ML estimates for real and hypothetical materials

When the neutral Y vacancy in orthorhombic As3GaGeY2 [No. 63] (under yttrium-rich conditions) is calculated with ML-r²SCAN, the defect formation energy is 5.35 eV.

When the FeAl6(111)/PtS(101) interface is calculated with ML-r2SCAN+rVV10 (remark: this method failed a lab check), the work of separation is 2.31 J/m².